compound & space group & method & ρλ product along the least favorable axis [×10⁻¹⁶ Ω m²] \\
\hline
PtNi16Sr2 & R3m, no. 160 & ML-DFT (r2SCAN) & 19.1 \\
AgPd6As2 & C2/m, no. 12 & ML-DFT (r2SCAN) & 20.2 \\
Mn5V4W & P4/mmm, no. 123 & ML-DFT (r2SCAN) & 22.7 \\
Ca2P3AgGe4 & P-4m2, no. 115 & ML-DFT (r2SCAN) & 114 \\
La3Co8Si2Sn12 & I-4m2, no. 119 & ML-DFT (r2SCAN) & 72 \\
Al5NbY5 & P-6m2, no. 187 & ML-DFT (r2SCAN) & 37.3 \\
Sn3In4ZnBa2 & P-4m2, no. 115 & ML-DFT (r2SCAN) & 157 \\
La2IrCuNi4 & Amm2 & ML-DFT (r2SCAN) & 33.8 \\
Ga9Al6Y5Sr14Ba6 & R3m, no. 160 & ML-DFT (r2SCAN) & 173 \\
AlAuY & P63/mmc, no. 194 & ML-DFT (r2SCAN) & 15.6 \\
Mg6Sb3As2Te & C2/m & ML-DFT (r2SCAN) & 100 \\
MoCr6B3 & P1, no. 1 & ML-DFT (r2SCAN) & 36.4 \\
AuVAl3Ti3 & Pmm2, no. 25 & ML-DFT (r2SCAN) & 47.6 \\
Zn2Ag4Ba & Pmmn, no. 59 & ML-DFT (r2SCAN) & 23.7 \\
Zn2PtSr & R-3m, no. 166 & ML-DFT (r2SCAN) & 34.0 \\
AlCu4Pt7 & P-3m1, no. 164 & ML-DFT (r2SCAN) & 22.1 \\
Au3Pd2Cu3Se16 & R-3, no. 148 & ML-r2SCAN+rVV10 & 40.7 \\
Cu6Al5 & P1 & ML-DFT (r2SCAN) & 17.0 \\
As4PdV2Au & R-3m, no. 166 & ML-DFT (r2SCAN) & 31.2 \\
IrRhY2As2 & Pmc21, no. 26 & ML-DFT (r2SCAN) & 40.0 \\
AlCuLa & C2/m, no. 12 & ML-DFT (r2SCAN) & 22.3 \\
Rh5NbTi4 & P4/mmm, no. 123 & ML-DFT (r2SCAN) & 19.7 \\
Ga2Sc6Mg & P4/mmm, no. 123 & ML-DFT (r2SCAN) & 71 \\
AlLa2SrO & P4/mmm, no. 123 & ML-r2SCAN+rVV10 & 28.4 \\
Cu2Sc & P6/mmm, no. 191 & ML-DFT (r2SCAN) & 12.8 \\
Pd4GaCa & Pnma & ML-DFT (r2SCAN) & 26.2 \\
Ni5Pd & C2/m & ML-DFT (r2SCAN) & 7.5 \\
Hf5As4 & Cmce & ML-DFT (r2SCAN) & 33.9 \\
In8Al9Hf5Sr4Se2 & Imma, no. 74 & ML-DFT (r2SCAN) & 92 \\
Mo11C6Se2S4 & P-6m2, no. 187 & ML-DFT (r2SCAN) & 117 \\
IrCo2O5 & Immm, no. 71 & ML-DFT (r2SCAN) & 94 \\
LuTe2 & P-3m1, no. 164 & ML-DFT (r2SCAN) & 25.1 \\